{"formula": "Mg6Sc6Cu3Ag3Pd2", "sg": "Pnma", "xc": "ML-r2SCAN, quasi-harmonic to first order", "r²SCAN orientation-averaged coefficient of linear thermal expansion at 300 K [10⁻⁶/K]": 14.6}